CaBr₂·2H₂O (space group C2/m) by ML-r2SCAN+rVV10 -> formation enthalpy -1.52 eV atom⁻¹